ML-HSE06 + SOC gives the GaAs/AlSb0.1875As0.8125 heterojunction (substrate: GaAs(110)) (remark: this method failed a lab check) a conduction-band edge of AlAs0.8125Sb0.1875 above that of GaAs of -0.05 eV.

ML-HSE06 + SOC predicts that In0.1875Ga0.8125P0.8125Sb0.1875/Si0.40625Ge0.59375 on Ge(110) (remark: this method failed a lab check) has a conduction-band edge of Si0.40625Ge0.59375 above that of In0.1875Ga0.8125P0.8125Sb0.1875 of -0.37 eV.

ML-HSE06 + SOC gives In0.8125Ga0.1875As0.875Sb0.125/In0.0625Al0.625Ga0.3125Sb on In0.5Ga0.5Sb(001) (remark: this method failed a lab check) a conduction-band edge of In0.0625Al0.625Ga0.3125Sb above that of In0.8125Ga0.1875As0.875Sb0.125 of 1.35 eV.

ML-HSE06 + SOC gives the Ga0.25In0.75As/Hg0.4375Cd0.0625Mg0.5S0.8125Se0.125Te0.0625 heterojunction (substrate: MgSe(110)) (remark: this method failed a lab check) a conduction-band edge of Hg0.4375Cd0.0625Mg0.5S0.8125Se0.125Te0.0625 above that of In0.75Ga0.25As of 0.13 eV.

ML-HSE06 + SOC gives the Zn0.8125Mg0.1875O/Ga0.5625Al0.4375N heterojunction (substrate: GaN(0001)) (remark: this method failed a lab check) a conduction-band edge of Al0.4375Ga0.5625N above that of Mg0.1875Zn0.8125O of 0.62 eV.

ML-HSE06 + SOC predicts that the Ga0.375In0.625As/InP heterojunction (substrate: In0.375Al0.625As(001)) (remark: this method failed a lab check) has a conduction-band edge of InP above that of In0.625Ga0.375As of 0.37 eV.

ML-HSE06 + SOC gives the Al0.5Ga0.5As/ZnTe0.75S0.25 heterojunction (substrate: GaP0.5Sb0.5(001)) (remark: this method failed a lab check) a conduction-band edge of ZnS0.25Te0.75 above that of Ga0.5Al0.5As of 0.15 eV.

ML-HSE06 + SOC gives the CdSe/Ga0.8125Al0.1875Sb heterojunction (substrate: Hg0.625Zn0.375Te(001)) (remark: this method failed a lab check) a conduction-band edge of Al0.1875Ga0.8125Sb above that of CdSe of 0.60 eV.

ML-HSE06 + SOC predicts that the GaAs/Al0.625Ga0.375As0.75Sb0.25 heterojunction (substrate: InP(001)) (remark: this method failed a lab check) has a conduction-band edge of Al0.625Ga0.375As0.75Sb0.25 above that of GaAs of 0.62 eV.

ML-HSE06 + SOC gives the Ga0.5In0.5P/Ga0.9375In0.0625As heterojunction (substrate: GaP(001)) (remark: this method failed a lab check) a conduction-band edge of In0.0625Ga0.9375As above that of In0.5Ga0.5P of -0.03 eV.

ML-HSE06 + SOC gives the In0.9375Al0.0625As0.5P0.5/In0.8125Al0.1875As0.75P0.25 heterojunction (substrate: InP(001)) (remark: this method failed a lab check) a conduction-band edge of In0.8125Al0.1875As0.75P0.25 above that of In0.9375Al0.0625As0.5P0.5 of 0.06 eV.

ML-HSE06 + SOC gives the Ga0.5In0.5As/Hg0.375Zn0.0625Mg0.5625Se heterojunction (substrate: InP(001)) (remark: this method failed a lab check) a conduction-band edge of Hg0.375Zn0.0625Mg0.5625Se above that of In0.5Ga0.5As of 0.12 eV.

ML-HSE06 + SOC predicts that the GaSb/AlSb0.625As0.375 heterojunction (substrate: In0.25Al0.75Sb(001)) (remark: this method failed a lab check) has a conduction-band edge of AlAs0.375Sb0.625 above that of GaSb of 0.28 eV.

ML-HSE06 + SOC gives the Zn0.5625Cd0.4375S0.125Se0.875/Ga0.1875Al0.8125Sb heterojunction (substrate: In0.875Al0.125P(001)) (remark: this method failed a lab check) a conduction-band edge of Al0.8125Ga0.1875Sb above that of Zn0.5625Cd0.4375S0.125Se0.875 of 0.63 eV.

ML-HSE06 + SOC gives AlAs0.5625P0.4375/In0.3125Ga0.6875As0.6875P0.3125 on AlP(001) (remark: this method failed a lab check) a conduction-band edge of In0.3125Ga0.6875As0.6875P0.3125 above that of AlAs0.5625P0.4375 of 0.25 eV.

ML-HSE06 + SOC predicts that the Ga0.6875Al0.3125Sb/InSb0.25As0.75 heterojunction (substrate: InAs(001)) (remark: this method failed a lab check) has a conduction-band edge of InAs0.75Sb0.25 above that of Al0.3125Ga0.6875Sb of -1.12 eV.